{"formula": "metallic silver", "sg": "Im-3m, cubic", "case": "dilute Fe impurity", "xc": "ML-r²SCAN", "impurity solution energy relative to its pure element [eV]": 1.22}
{"formula": "ruthenium/cadmium telluride (110) metal-semiconductor junction", "xc": "ML-r²SCAN", "interface energy [J/m²]": 1.66}